A fitted model's guesses for materials that may not exist (not first-principles results).

Eu2InMoO6 (P1) by ML-r²SCAN+U → formation energy -2.6 eV/atom
Mg2NiCu5 (P4/mmm) by ML-r2SCAN → formation energy 0.0 eV/atom
PrEuCuSe3 (Pnma) by ML-r2SCAN → formation energy -1.8 eV/atom
CaTcGeSb2(PO4)6 (R3) by ML-r²SCAN+U → formation energy -2.3 eV/atom
Y2Cu3PdGe4 (P-4m2) by ML-r2SCAN → formation energy -0.6 eV/atom
InTiO3 (C2/m) by ML-r²SCAN+U+rVV10 → formation energy -2.6 eV/atom
Tm2Mn2CuW2O14 (Cm) by ML-r²SCAN+U → formation energy -2.4 eV/atom
Pb2ZrCu2Si2Se (R-3m) by ML-r2SCAN → formation energy -0.3 eV/atom